Estimated by a model fitted to DFT

1. CuAu(101) on ZnWO4(010) (wolframite structure): ML-estimated r2SCAN+rVV10 (remark: this method failed a lab check: a work of adhesion's change between two substrates) interface separation energy 0.76 J m-2